# ML estimates for materials that may not exist

We ran ML-r2SCAN+rVV10 on ZnF$_2$(100) (P4$_2$/mnm)/Sc$_2$O$_3$(110) (Ia-3) (remark: this method failed a lab check) and found that its work of separation (WoS) is 1.52 J/m^2.
When a zinc vacancy (V$_{\mathrm{Zn}}$) in Zn$_2$ScO$_2$N [Cmc2$_1$] is calculated with ML-HSE06 (remark: further charges may be stable), the (0/−) level relative to the valence band maximum is 1.46 eV.
When a substitutional fluorine impurity at the selenium site (F$_{\mathrm{Se}}$) in CuBSe$_2$ [Pna2$_1$] is calculated with ML-r2SCAN with HSE06 band edges (remark: further charges may be stable), the (0/−) level relative to the valence band maximum is 1.37 eV.
When the (110) SrSc$_{12}$ surface [Fm-3c] is calculated with ML-r2SCAN, the surface energy is 1.09 J/m^2.